NaTaO₃/KTa₀.₇₅Nb₀.₂₅O₃, coherently strained to (001)-oriented AgSbO₃ by an ML model of a dielectric-dependent hybrid + SOC (remark: this method failed a lab check) => conduction band offset Ec(KTa₀.₇₅Nb₀.₂₅O₃) − Ec(NaTaO₃) -0.7 eV
β-Ga2O3/β-Al0.25Ga1.75O3 on β-Al1.25Ga0.75O3(010) by an ML model of a dielectric-dependent hybrid + SOC (remark: this method failed a lab check) => conduction band offset Ec(β-Al₀.₂₅Ga₁.₇₅O₃) − Ec(β-Ga₂O₃) 0.3 eV
β-Al1.25Ga0.75O3/β-Al1.5In0.25Ga0.25O3 on β-AlGaO3(010) by an ML model of a dielectric-dependent hybrid + SOC (remark: this method failed a lab check) => conduction band offset Ec(β-Al₁.₅In₀.₂₅Ga₀.₂₅O₃) − Ec(β-Al₁.₂₅Ga₀.₇₅O₃) -0.4 eV
β-(Al₀.₁₂₅Ga₀.₈₇₅)₂O₃/β-Al₁.₂₅In₀.₂₅Ga₀.₅O₃, coherently strained to (001)-oriented β-Ga₂O₃ by an ML model of a dielectric-dependent hybrid + SOC (remark: this method failed a lab check) => conduction band offset Ec(β-Al₁.₂₅In₀.₂₅Ga₀.₅O₃) − Ec(β-Al₀.₂₅Ga₁.₇₅O₃) 0.5 eV
β-Al1.25Ga0.75O3/β-Lu0.5In0.5GaO3 on β-Ga2O3(010) by an ML model of a dielectric-dependent hybrid + SOC (remark: this method failed a lab check) => conduction band offset Ec(β-Lu₀.₅In₀.₅GaO₃) − Ec(β-Al₁.₂₅Ga₀.₇₅O₃) -1.5 eV
β-Al₁.₂₅In₀.₂₅Ga₀.₅O₃/β-AlIn₀.₂₅Ga₀.₇₅O₃, coherently strained to (001)-oriented β-Al₁.₅Ga₀.₅O₃ by an ML model of a dielectric-dependent hybrid + SOC (remark: this method failed a lab check) => conduction band offset Ec(β-AlIn₀.₂₅Ga₀.₇₅O₃) − Ec(β-Al₁.₂₅In₀.₂₅Ga₀.₅O₃) -0.1 eV
KTa0.5Nb0.5O3/Sr0.5Pb0.5Zr0.5Ge0.5O3 on YLuO3(001) by an ML model of a dielectric-dependent hybrid + SOC (remark: this method failed a lab check) => conduction band offset Ec(Sr₀.₅Pb₀.₅Zr₀.₅Ge₀.₅O₃) − Ec(KTa₀.₅Nb₀.₅O₃) 1.9 eV
β-Al₁.₅In₀.₂₅Ga₀.₂₅O₃/β-AlGaO₃, coherently strained to (010)-oriented β-Al₀.₂₅In₀.₂₅Ga₁.₅O₃ by an ML model of a dielectric-dependent hybrid + SOC (remark: this method failed a lab check) => conduction band offset Ec(β-AlGaO₃) − Ec(β-Al₁.₅In₀.₂₅Ga₀.₂₅O₃) 0.1 eV
β-AlGaO₃/β-Al₁.₅In₀.₂₅Ga₀.₂₅O₃, coherently strained to (010)-oriented β-Al₀.₇₅In₀.₅Ga₀.₇₅O₃ by an ML model of a dielectric-dependent hybrid + SOC (remark: this method failed a lab check) => conduction band offset Ec(β-Al₁.₅In₀.₂₅Ga₀.₂₅O₃) − Ec(β-AlGaO₃) -0.1 eV
β-Al₀.₅In₀.₅GaO₃/β-AlIn₀.₅Ga₀.₅O₃, coherently strained to (2̄01)-oriented β-Al₀.₂₅Ga₁.₇₅O₃ by an ML model of a dielectric-dependent hybrid + SOC (remark: this method failed a lab check) => conduction band offset Ec(β-AlIn₀.₅Ga₀.₅O₃) − Ec(β-Al₀.₅In₀.₅GaO₃) 0.2 eV
PbHfO₃/KNbO₃, coherently strained to (001)-oriented KTaO₃ by an ML model of a dielectric-dependent hybrid + SOC (remark: this method failed a lab check) => conduction band offset Ec(KNbO₃) − Ec(PbHfO₃) -0.9 eV
Ca₀.₅Pb₀.₅Zr₀.₅Hf₀.₅O₃/LaScO₃, coherently strained to (001)-oriented AgNbO₃ by an ML model of a dielectric-dependent hybrid + SOC (remark: this method failed a lab check) => conduction band offset Ec(LaScO₃) − Ec(Ca₀.₅Pb₀.₅Zr₀.₅Hf₀.₅O₃) 0.7 eV